# Values estimated by a neural network (not simulated directly)

crystal, symmetry, case, theory, surface energy [J/m2]
PbPt6O8, Pm-3, (211) surface, ML-r2SCAN, 1.20